Approximate values: calculated results with some random noise added.

This section concerns the Al$_{0.25}$Ga$_{0.75}$As$_{0.8125}$P$_{0.1875}$–GaAs heterointerface, coherently strained to (001)-oriented GaAs$_{0.8125}$P$_{0.1875}$, whose conduction band discontinuity ΔE$_{c}$ (positive if higher in the second layer) in approximate HSE06 + SOC is -0.10 eV.
Applied to the InAs$_{0.5625}$P$_{0.375}$Sb$_{0.0625}$–InAsP (P fraction 0.0625) heterointerface, coherently strained to (001)-oriented GaSb, approximate HSE06 + SOC gives the conduction band discontinuity ΔE$_{c}$ (positive if higher in the second layer) as about -0.2 eV.
The conduction band discontinuity ΔE$_{c}$ (positive if higher in the second layer) obtained with approximate HSE06 + SOC for the GaAsSb (Sb fraction 0.5)–AlAsSb (Sb fraction 0.4375) heterointerface, coherently strained to (110)-oriented InP is about 0.32 eV.
In this work, the conduction band discontinuity ΔE$_{c}$ (positive if higher in the second layer) for the GaSb–In$_{0.625}$Al$_{0.375}$As$_{0.5625}$Sb$_{0.4375}$ heterointerface, coherently strained to (110)-oriented GaSb at the approximate HSE06 + SOC level is about -0.12 eV.
For the InAlSb (In fraction 0.6875)–InGaSb (In fraction 0.6875) heterointerface, coherently strained to (001)-oriented In$_{0.875}$Ga$_{0.125}$Sb (remark: a layer has next to no gap), the conduction band discontinuity ΔE$_{c}$ (positive if higher in the second layer) at the approximate HSE06 + SOC level of theory is about -0.5 eV.
Based on approximate HSE06 + SOC, the conduction band discontinuity ΔE$_{c}$ (positive if higher in the second layer) for InP0.4375Sb0.5625/GaSb on GaSb(001) is estimated at 0.3 eV.
Within approximate dielectric-dependent hybrid + SOC, the conduction band discontinuity ΔE$_{c}$ (positive if higher in the second layer) for β-Al0.75In0.25GaO3/β-Al0.5Ga1.5O3 on β-Al0.5Ga1.5O3(−201) comes to about -0.10 eV.
Using approximate dielectric-dependent hybrid + SOC, we find that the conduction band discontinuity ΔE$_{c}$ (positive if higher in the second layer) for the KTaO$_{3}$–LaAl$_{0.75}$Lu$_{0.25}$O$_{3}$ heterointerface, coherently strained to (001)-oriented SrTiO$_{3}$ (remark: this method failed a lab check: barrier for electrons) is 2.8 eV.
When GaAs0.8125Sb0.1875/Al0.125Ga0.875As on Al0.125Ga0.875As(110) is treated with approximate HSE06 + SOC, the conduction band discontinuity ΔE$_{c}$ (positive if higher in the second layer) is -0.25 eV.
The predicted conduction band discontinuity ΔE$_{c}$ (positive if higher in the second layer) for the AlAsP (P fraction 0.4375)–AlP heterointerface, coherently strained to (001)-oriented In$_{0.125}$Al$_{0.875}$P, using approximate HSE06 + SOC, is about -0.36 eV.
